Surrogate-model predictions (not calculations)

| compound | space group | case | method | remark | result |
|---|---|---|---|---|---|
| monolayer PbI2 on Cd(10-10) | - | - | ML-r2SCAN+rVV10 | - | unrelaxed work of separation W<sub>sep</sub> 0.2 J m⁻² |
| Sr3Tb4Pr2Fe6O18 | I4/mmm | - | ML-HSE06 | - | electronic dielectric constant 4.6 |
| trigonal Fr<sub>2</sub>S<sub>8</sub>U<sub>3</sub> | P3<sub>2</sub>21, No. 154 | - | ML-r2SCAN+rVV10 | - | effective mass (holes) 6 m_0 |
| glassy magnesium hafnium oxide (Hf/(Mg+Hf) = 0.32) | - | - | ML-r2SCAN+rVV10 | a learned potential made the glass | Young modulus 135 GPa |
| hexagonal F<sub>6</sub>FrNi<sub>2</sub> | P6<sub>3</sub>mc, No. 186 | - | ML-HSE06 | - | predicted bandgap 0.1 eV |
| monoclinic Na<sub>2</sub>S<sub>3</sub>Sn<sub>2</sub> | Cc, No. 9 | - | ML-HSE06 | - | predicted bandgap 2.1 eV |
| amorphous Tm0.6Ta0.4O1.16N0.5 on GaN | - | - | ML-r2SCAN with hybrid band edges | a learned potential made the glass; this method failed a lab check; 4f levels left out | CBO (Tm<sub>0.6</sub>Ta<sub>0.4</sub>O<sub>1.16</sub>N<sub>0.5</sub> − GaN) 1.0 eV |
| orthorhombic LaN<sub>4</sub>Ta<sub>2</sub> | Cmcm, No. 63 | - | ML-r2SCAN | - | E<sub>f</sub> -1.5 eV atom⁻¹ |
| monolayer PbI2 on NiTe2 | - | - | ML-r2SCAN+rVV10 | - | unrelaxed work of separation W<sub>sep</sub> 0.2 J m⁻² |
| orthorhombic Al<sub>2</sub>As<sub>2</sub>InSb | Cmc2<sub>1</sub>, No. 36 | - | ML-HSE06 | - | predicted bandgap 1.7 eV |
| Ba4Sr2Ca3P6O24 | C2 | - | ML-HSE06 | - | predicted bandgap 6.9 eV |
| GaSiAsTe | P3m1 | - | ML-r2SCAN+rVV10 | - | bulk modulus B 32 GPa |
| tetragonal As<sub>4</sub>Sc<sub>5</sub>Se | I4/m, No. 87 | (130)-oriented surface | an ML model of the study of adsorption in HSE06+D4 (starting from r2SCAN's structures) | - | adsorption energy ΔE_S calculated with HSE06+D4 -0.8 eV |
| rhombohedral Cl<sub>6</sub>Cs<sub>2</sub>LaTl | R-3, No. 148 | (10-11)-oriented surface | ML-r2SCAN | - | ionization potential (IP) 6.2 eV |
| tetragonal Cr<sub>3</sub>Rh | P4/nmm, No. 129 | (104)-oriented surface | ML-r2SCAN | - | work function φ 4.6 eV |
| VP on Ge(110) | - | - | ML-r2SCAN with HSE06 band edges | this method failed a lab check | electron barrier height 0.6 eV |